crystal  symmetry  functional  remark  top optical phonon [cm⁻¹]
YP4  P2_1/c, monoclinic  ML-r2SCAN  without LO-TO splitting  496
HgGa2N3H3Ru  Cmc2_1, orthorhombic  ML-HSEsol  without LO-TO splitting  2817
Ca3VSb2O6  R-3m, rhombohedral  ML-r2SCAN+U  without LO-TO splitting  641
Ta7V6  R-3m  ML-r2SCAN  without LO-TO splitting  352
Ba2Ti2F11  P4_2/mnm, tetragonal  ML-r2SCAN+U  without LO-TO splitting  624
Sc4Hf3O12  P1, triclinic  ML-r2SCAN  without LO-TO splitting  739
Sr2CaSnTe4  P2/m, monoclinic  ML-r2SCAN+rVV10  without LO-TO splitting  175
Co3Sb4O6F6  R3, rhombohedral  ML-r2SCAN+U  without LO-TO splitting  737
magnesium nitride  R32, rhombohedral  ML-r2SCAN  without LO-TO splitting  593
Nb3Bi(AsO4)6  R3, rhombohedral  ML-r2SCAN  without LO-TO splitting  1042
Nd2Se2(CN2)  P-3m1, trigonal  ML-r2SCAN  without LO-TO splitting  2243
Sr2YCu3O6  P4/mmm, tetragonal  ML-PBEsol+U  without LO-TO splitting  641
SrPa2Cu2O8  C2, monoclinic  ML-r2SCAN+rVV10  without LO-TO splitting  691
LuRhO3  P6_3cm, hexagonal  ML-r2SCAN  without LO-TO splitting  670
C17H12N6O3S2  C2/c, monoclinic  ML-r2SCAN+rVV10  without LO-TO splitting  3240
SrCaYBiO6  P2_1, monoclinic  ML-r2SCANh  without LO-TO splitting  673
AlV3O9  P-6c2  ML-r2SCAN  without LO-TO splitting  1076
Zn6Ga7BiO18  I4mm, tetragonal  ML-r2SCAN  without LO-TO splitting  710
Tb3GaO6  Cmc2_1, orthorhombic  ML-r2SCANh  without LO-TO splitting  680
PtSe2Br6  I4132  ML-r2SCAN+rVV10  without LO-TO splitting  257
LaPdSbO6  P312, trigonal  ML-r2SCAN  without LO-TO splitting  668
La3In4Bi3W8O39  P-3  ML-r2SCAN  without LO-TO splitting  904
CaAcAgTe3  P2_1/m, monoclinic  ML-r2SCAN+rVV10  without LO-TO splitting  173
Al2ZnSn2Te6  Cmm2, orthorhombic  ML-r2SCAN+rVV10  without LO-TO splitting  348